C13O4Si15(001) surface in I-4m2
functional: ML-r²SCAN+rVV10
specific surface energy: 2.46 J m-2